α-CaF2(110)/rhombohedral GeTe(11-20) heterojunction | ML-r2SCAN+rVV10 with HSE06 band edges | VBM of CaF2 relative to GeTe: -5.06 eV
Pd(111) bonded to MgF2(101) | ML-r2SCAN+rVV10 with HSE06 band edges | n-type Schottky barrier: 3.94 eV
TiSi4Ni8Rh3W (space group R-3m, No. 166) | ML-r2SCAN | shear modulus of elasticity: 76 GPa
Nb3SiC (space group Cmcm) | ML-r2SCAN (remark: without LO-TO splitting) | highest phonon wavenumber at q = 0 (without LO–TO splitting): 663 1/cm